These calculated values have been blurred a little, so none is exact.

For a system consisting of a vertical LaOCl/MoTe₂ heterostructure of monolayers (remark: this method failed a lab check: barrier for holes), the approximate r2SCAN+rVV10 with HSE06 band edges valence band offset E_v(MoTe₂) − E_v(LaOCl) is about 2.82 eV.
Approximate r2SCAN meta-GGA puts the GB segregation free energy for Mn in Au at 750 K at -0.01 eV.
The short answer is that the approximate r2SCAN meta-GGA charge-state transition level (0/1−) referenced to the VBM for a W–Mg defect pair (W_Hf–Mg_Hf) in monoclinic hafnium dioxide (P2₁/c) is 2.65 eV.
The short answer is that the approximate r2SCAN meta-GGA substitutional impurity energy on the silicon site in the sixth atomic plane of Si₀.₇₅Ge₀.₂₅, referenced to the principal interface site for substitutional Pb on Ge or Si sites at the Si/Si₀.₇₅Ge₀.₂₅(001) heterointerface (1.66×10¹⁴ per cm²) (remark: the alloy is an ordered stand-in) is 0.06 eV.
Modelling CaS(100) [Fm-3m] deposited on La₂SiO₅(10-1) [P2₁/c] with approximate r2SCAN+rVV10 with HSE06 band edges, one finds that the conduction band offset E_c(CaS) − E_c(La₂SiO₅) is -1.00 eV.
With approximate r2SCAN meta-GGA, the energy change on moving the impurity from the main interface site to the Ga site in the bulk of GaAs for Ge in place of Ga or In at the interface of In0.5Ga0.5P on GaAs(001) (1.56×10¹⁴ per cm²) is 0.06 eV.
With approximate PBE0, the charge-state transition level (3+/2+) referenced to the VBM for a vacancy–Si defect pair (V_O–Si_Al) in rhombohedral lanthanum aluminum oxide is about 3.52 eV.
The approximate r2SCAN (VASP, relaxed, force limit: 0.01, spin orbit: False) result for the segregation energy ΔE_seg vs. bulk of the indium impurity occupying silicon site 1 in plane 4, surrounded by 4 Si, at an amorphous Ti₀.₅₀Si₀.₅₀ contact on silicon (sample 11) is -0.63 eV.
With the approximate r2SCAN+rVV10 functional, the unrelaxed W_sep for the VSe₂/monolayer Bi₂Se₃ junction works out to 0.1 J/m2.
